Calculated results with some random noise added

formula & system & functional & remark & binding energy of the complex for Fermi level at the host's own trapped hole's level (energy released on pairing) [eV] \\
\hline
m-HfO2 & pair made of the Hf vacancy and a H interstitial defect (V_Hf–H_i) & approximate HSE & the host may rearrange around v_Hf–H_i(+1); v_Hf(+1) can rearrange into a lower defect; the host may rearrange around v_Hf(+1); a lower state of v_Hf(+1) may be missing & 0.42 \\